Estimates, from a fitted model

For each compound: ML-estimated thermal conductivity k [W m⁻¹ K⁻¹]; ML-estimated average atomic volume [Å³]
In₂Ni: 101 18.9
Rb2Ge8O17: 3.29 13.6
HAg: 3.47 11.3
Sc1.1Yb0.9Si2O7: 5.0 12.0
BaAl₂GeSe₆: 0.69 27
InNiF: 20.0 14.9
NaSm(MoO₄)₂: 2.50 13.9
Sc₀.₂In₀.₈N: 18.0 14.8
SrGeN2: 6.8 14.7
Hf0.168Zr0.952Sb0.9Ir0.98: 5.7 20
MgAgEuTe3: 0.72 29
EuScO₂Se: 3.88 16.3
P-6m2 AlS: 13.9 21
AlCoAs3Se7: 1.11 24
B0.95Au0.05F3: 3.39 12.6
Fm-3m Sc0.04Y0.96N: 9.4 14.4
KCl₃: 0.91 28
Na9BiTe6: 0.66 31
NI₃: 1.11 37
Ba₀.₂Sr₀.₈F₂: 3.55 16.9
Y₇AlO₁₂: 4.65 14.2
Eu₀.₁₅Sr₀.₈₅Zn₂Sb₂: 1.56 27
Tm₃Al₅O₁₂: 8.9 10.6
GdNiAs (F4̄3m, No. 216): 5.7 18.6
PbBr₄: 0.55 36
OAl₂: 32.4 12.8
Cr₂NbTe₄: 1.50 24
CsNa5Te3: 1.21 35
BaSe₀.₃S₀.₇: 3.44 33
NaBe₄SbS₇: 1.89 18.5
CsMn₂Se₃: 1.24 29
TiGeO₄: 4.97 10.1